Mg₃(PO₄)F₃ in P1 was studied in ML-r2SCAN meta-GGA, where its largest shear thickness coupling k2 equals 6 %.

BaB₂C₂ in Cmce (at T = 300 K) was studied in ML-r2SCAN meta-GGA, where its isochoric heat capacity equals 1.7 MJ/(m³ K).

La2Pd2Ga in C2/c was studied in ML-r2SCAN meta-GGA, where its Debye temperature equals 203 K.

intermetallic Mg₂Co₃Al₂ in R-3m was studied in ML-r2SCAN meta-GGA, where its reflectance (dip in reflectance) equals 42 %.

BaCoO₂Br in Cmcm (at T = 300 K) was studied in ML-r²SCAN+U, where its median free path (heat carriers) equals 13 nm.

Within ML-r2SCAN meta-GGA, Y₂(CO₃)₃ (diyttrium tricarbonate) in I2₁3 is found to have a strongest infrared line's intensity of 4882 km/mol.

Within ML-r2SCAN meta-GGA, Mo₂Fe₆C (molybdenum iron carbide) in Fm-3m is found to have an absorption of a small sphere in water (400 to 700 nm) of 10 μm²/μm³.

intermetallic Yb₂CuGa₆ in C2/m was studied in ML-r2SCAN meta-GGA, where its resistivity times mean free path along worst axis equals 20 ×10⁻¹⁶ Ω m².